Surrogate-model predictions

| formula | theory | remark | ideal work of separation [J/m²] |
|---|---|---|---|
| gold(001) on V-terminated 211 MAX-type vanadium aluminum carbide (0001) | surrogate r2SCAN+rVV10 | this method has passed no lab check, and failed one on pairs that react | 4.11 |
| rhenium(0001) on rock salt-type potassium bromide (001) | surrogate r2SCAN+rVV10 | this method failed a lab check: a work of adhesion's change between two substrates | 0.47 |
| V6C5(0001)/xenon(110) interface | surrogate r2SCAN+rVV10 | this method failed a lab check: work of separation | 0.25 |
| Cu3Sn(001)/SrZn2As2(10-11) interface | surrogate r2SCAN+rVV10 | this method failed a lab check: work of separation | 0.85 |
| Pm-3m Pd3Sn(100) on Cmcm LaRh(111) | surrogate r2SCAN+rVV10 | - | 3.07 |
| rhodium(100)/manganese dioxide (110) interface | surrogate r2SCAN+rVV10 | this method failed a lab check: work of separation | 2.23 |
| P6/mmm LaCu2(0001) on P-6m2 WN(0001) | surrogate r2SCAN+rVV10 | - | 4.71 |
| hexagonal cobalt(0001)/praseodymium dihydride (111) interface | surrogate r2SCAN+rVV10 | - | 2.77 |
| indium(001)/LiPd(10-10) interface | surrogate r2SCAN+rVV10 | - | 2.59 |
| Pnma Cr3C2(100) on I4/mmm TiGa3(001) | surrogate r2SCAN+rVV10 | - | 4.04 |
| Fm-3m HfN(100) on P-6m2 GaSe(0001) | surrogate r2SCAN+rVV10 | this method failed a lab check: work of separation | 1.02 |
| titanium ditelluride (0001)/tungsten carbide (11-20) interface | surrogate r2SCAN+rVV10 | - | 1.2 |
| TmAu(100)/Ca3BN3(110) interface | surrogate r2SCAN+rVV10 | this method failed a lab check: work of separation | 1.65 |
| silver(001) on K2NiF4-type strontium orthotitanate (001) | surrogate r2SCAN+rVV10 | this method failed a lab check: a work of adhesion's change between two substrates | 0.7 |
| Gd2BiO2(001)/bismuth oxyselenide (112) interface | surrogate r2SCAN+rVV10 | this method failed a lab check: work of separation | 2.36 |
| iron platinum (001)/CaCd2As2(10-11) interface | surrogate r2SCAN+rVV10 | this method failed a lab check: work of separation | 2.58 |
| SrGa4(112)/LaMg(100) interface | surrogate r2SCAN+rVV10 | - | 1.81 |
| titanium monoselenide (10-10)/holmium monosulfide (100) interface | surrogate r2SCAN+rVV10 | - | 0.85 |
| zirconium monogermanide (010)/PtSb(10-10) interface | surrogate r2SCAN+rVV10 | - | 1.66 |
| niobium carbide (100)/trichromium silicide (100) interface | surrogate r2SCAN+rVV10 | - | 3.78 |
| Nb3B4(101)/thallium indium diselenide (100) interface | surrogate r2SCAN+rVV10 | this method failed a lab check: work of separation | 1.85 |
| LaPt2(110)/hafnium diboride (10-11) interface | surrogate r2SCAN+rVV10 | - | 3.22 |
| molybdenum(110)/germanium selenide (001) interface | surrogate r2SCAN+rVV10 | this method failed a lab check: work of separation | 2.61 |
| molybdenum disilicide (110)/barium tritelluride (100) interface | surrogate r2SCAN+rVV10 | this method failed a lab check: work of separation | 1.3 |